Estimated by a model fitted to DFT

3C-carborundum, complex of a missing Si atom and substitutional Cl on the C site (V_Si–Cl_C) by ML-predicted HSE06 → binding energy E_b (Fermi energy at the conduction band edge, isolated defects minus complex) 5.05 eV
rutile GeO2 (space group P42/mnm), As on Ge's site next to Ti on Ge's site by surrogate HSE06 → binding energy E_b (neutral pair from neutral constituents, isolated defects minus complex) 0.08 eV
rhombohedral lanthanum aluminium oxide (space group #167), complex of substitutional Zn on the La site and substitutional F on the O site (Zn_La–F_O) by estimated HSE06 → binding energy E_b (neutral pair from neutral constituents, isolated defects minus complex) 5.2 eV
cubic gallium(III) antimonide, complex of substitutional N on the Sb site and substitutional Li on the Ga site (N_Sb–Li_Ga) by estimated HSE06 → binding energy E_b (Li_Ga²⁻ + N_Sb⁰ → (Li_Ga-N_Sb)²⁻, isolated defects minus complex) 0.71 eV
InGaZnO4 (space group P2/m), Ga on In's site next to Zr on Zn's site, an ordered alloy by ML-HSE06 → binding energy E_b (neutral pair from neutral constituents, isolated defects minus complex) 0.07 eV
cassiterite (SnO2), complex of F on the O site and Re on the Sn site by ML-HSE06 → binding energy E_b (Fermi energy at the conduction band edge, isolated defects minus complex) -0.41 eV
molybdenite (moly disulfide) (space group #194), complex of substitutional Sn on the Mo site and substitutional Ca on the Mo site (Sn_Mo–Ca_Mo) by surrogate HSE06 → binding energy E_b (Ca_Mo⁰ + Sn_Mo⁰ → (Ca_Mo-Sn_Mo)⁰, isolated defects minus complex) 0.78 eV
hafnium zirconate (space group #7), complex of a Cu interstitial and a Hf-on-O antisite (Cuᵢ–Hf_O), ordered alloy by ML-estimated HSE06 → binding energy E_b (Hf_O⁰ + Cuᵢ⁻ → (Hf_O-Cuᵢ)⁻, isolated defects minus complex) 1.64 eV
zinc-blende gallium monoarsenide (space group #216), complex of a C interstitial and substitutional Cl on the As site (Cᵢ–Cl_As) by estimated HSE06 → binding energy E_b (Cl_As⁰ + Cᵢ⁰ → (Cl_As-Cᵢ)⁰, isolated defects minus complex) 1.59 eV
monoclinic hafnium(IV) oxide (space group #14), complex of substitutional P on the Hf site and substitutional C on the O site (P_Hf–C_O) by ML-predicted HSE06 → binding energy E_b (C_O²⁻ + P_Hf⁺ → (C_O-P_Hf)⁻, isolated defects minus complex) 2.57 eV
zinc-blende indium monophosphide (space group #216), complex of substitutional Si on the In site and substitutional Ge on the In site (Si_In–Ge_In) by ML-predicted HSE06 → binding energy E_b (Ge_In⁺ + Si_In⁺ → (Ge_In-Si_In)²⁺, isolated defects minus complex) -0.34 eV
zinc-blende ZnTe, complex of substitutional Zr on the Zn site and substitutional Mn on the Zn site (Zr_Zn–Mn_Zn) by estimated HSE06 → binding energy E_b (Mn_Zn⁰ + Zr_Zn⁰ → (Mn_Zn-Zr_Zn)⁰, isolated defects minus complex) 0.37 eV
monoclinic gallium sesquioxide, complex of a H interstitial and substitutional Ti on the Ga site (Hᵢ–Ti_Ga) by ML-HSE06 → binding energy E_b (neutral pair from neutral constituents, isolated defects minus complex) 0.02 eV
zircon-type hafnium(IV) silicate, complex of substitutional P on the Hf site and substitutional Be on the Si site (P_Hf–Be_Si) by surrogate HSE06 → binding energy E_b (Be_Si⁰ + P_Hf⁺ → (Be_Si-P_Hf)⁺, isolated defects minus complex) 1.1 eV
zinc-blende aluminium arsenide, complex of substitutional La on the Al site and substitutional Ga on the Al site (La_Al–Ga_Al) by ML-HSE06 → binding energy E_b (neutral pair from neutral constituents, isolated defects minus complex) 0.05 eV
2H-tungsten(IV) sulfide, complex of substitutional Te on the S site and substitutional Se on the S site (Te_S–Se_S) by estimated HSE06 → binding energy E_b (neutral pair from neutral constituents, isolated defects minus complex) -0.11 eV
bixbyite diindium trioxide, complex of a C interstitial and substitutional Nb on the In site (Cᵢ–Nb_In) by ML-HSE06 → binding energy E_b (Fermi level at the host's own trapped hole's level, isolated defects minus complex) -2.44 eV
sapphire (aluminum(III) oxide), complex of a N interstitial and a Fe interstitial (Nᵢ–Feᵢ) by ML-predicted HSE06 → binding energy E_b (Feᵢ²⁺ + Nᵢ⁺ → (Feᵢ-Nᵢ)³⁺, isolated defects minus complex) 0.17 eV
CuAu-I ordered InGaAs2 (space group P-4m2), C on As's site next to Re on In's site, an ordered alloy by surrogate HSE06 → binding energy E_b (Fermi energy at the valence band edge, isolated defects minus complex) 0.57 eV
zinc-blende ZnSe, complex of a missing Zn atom and substitutional Sn on the Zn site (V_Zn–Sn_Zn) by ML-estimated HSE06 → binding energy E_b (neutral pair from neutral constituents, isolated defects minus complex) 3.58 eV
w-aluminium nitride, complex of substitutional As on the N site and substitutional Ag on the Al site (As_N–Ag_Al) by ML-HSE06 → binding energy E_b (Ag_Al²⁻ + As_N⁰ → (Ag_Al-As_N)²⁻, isolated defects minus complex) 0.33 eV
sinoite (disilicon dinitride oxide), complex of substitutional F on the N site and substitutional Al on the Si site (F_N–Al_Si) by surrogate HSE06 → binding energy E_b (neutral pair from neutral constituents, isolated defects minus complex) 3.37 eV
sphalerite (zinc monosulfide), complex of a Be interstitial and a missing S atom (Beᵢ–V_S) by ML-predicted HSE06 → binding energy E_b (V_S⁰ + Beᵢ⁰ → (V_S-Beᵢ)⁰, isolated defects minus complex) 1.98 eV
alpha-quartz silicon(IV) oxide (space group #154), complex of a Na interstitial and substitutional Mg on the Si site (Naᵢ–Mg_Si) by ML-predicted HSE06 → binding energy E_b (neutral pair from neutral constituents, isolated defects minus complex) 6.93 eV
cubic boron nitride, complex of a K interstitial and a Be interstitial (Kᵢ–Beᵢ) by ML-estimated HSE06 → binding energy E_b (Beᵢ⁰ + Kᵢ⁺ → (Beᵢ-Kᵢ)⁺, isolated defects minus complex) 0.7 eV
monoclinic zirconium(IV) oxide, complex of a Cr interstitial and substitutional Be on the Zr site (Crᵢ–Be_Zr) by ML-HSE06 → binding energy E_b (Be_Zr²⁻ + Crᵢ²⁺ → (Be_Zr-Crᵢ)⁰, isolated defects minus complex) 2.36 eV
diamond cubic elemental silicon (space group #227), complex of Se on a lattice site and Sb on a lattice site (Se_Si–Sb_Si) by ML-predicted HSE06 → binding energy E_b (Fermi energy at the conduction band edge, isolated defects minus complex) 0.78 eV
ceria (ceric oxide), complex of a missing Ce atom and substitutional Hf on the Ce site (V_Ce–Hf_Ce) by ML-predicted HSE06 → binding energy E_b (neutral pair from neutral constituents, isolated defects minus complex) 0.51 eV
A-type lanthanum sesquioxide, complex of substitutional S on the O site and substitutional Mg on the La site (S_O–Mg_La) by estimated HSE06 → binding energy E_b (Mg_La⁻ + S_O⁴⁺ → (Mg_La-S_O)³⁺, isolated defects minus complex) 2.18 eV
anatase (titanium(IV) oxide), complex of a Mn interstitial and a F interstitial (Mnᵢ–Fᵢ) by surrogate HSE06 → binding energy E_b (Fᵢ⁻ + Mnᵢ³⁺ → (Fᵢ-Mnᵢ)²⁺, isolated defects minus complex) 0.52 eV
hexagonal gallium mononitride, complex of substitutional Sn on the Ga site and substitutional Br on the N site (Sn_Ga–Br_N) by ML-HSE06 → binding energy E_b (Fermi energy at mid-gap, isolated defects minus complex) -1.36 eV
zinc-blende gallium monophosphide (space group #216), complex of an O interstitial and substitutional Sn on the Ga site (Oᵢ–Sn_Ga) by ML-HSE06 → binding energy E_b (Sn_Ga⁺ + Oᵢ⁰ → (Sn_Ga-Oᵢ)⁺, isolated defects minus complex) -0.01 eV